crystal & space group & system & theory & remark & result \\
\hline
Mg14ZnSn & P-6m2 & - & ML-DFT (r2SCAN) & - & heat of formation 0.00 eV atom⁻¹ \\
SGe & P213 & - & ML-DFT (r2SCAN) & - & direction-averaged coefficient of linear thermal expansion (CLTE) at room temperature 19.0 ppm/°C \\
WMoS4 & Cmm2 & interstitial H & ML-hybrid DFT (HSE06) & further charges may be stable & (0/1+) level relative to the valence band maximum 0.98 eV \\
MgVS3Cl & Pnma & - & ML-DFT (r2SCAN) & - & static dielectric constant ε$_{0}$ 13.5 \\